Q: What does ML-r²SCAN+rVV10 give for the 1L-GeS/Cu(111) interface?
A: The work of adhesion W_adh for rigid separation is 1.14 J m⁻².

Task: estimate the ML-r²SCAN+rVV10 result for the 1L-WS2/Os(0001) interface.
Answer: work of adhesion W_adh for rigid separation 1.35 J m⁻²

Task: estimate the ML-r²SCAN+rVV10 result for the 1L-GaS/NiSi2(111) interface.
Answer: work of adhesion W_adh for rigid separation 0.30 J m⁻²

Task: estimate the ML-r²SCAN+rVV10 result for the 1L-phosphorene/TiN(100) interface.
Answer: work of adhesion W_adh for rigid separation 0.93 J m⁻²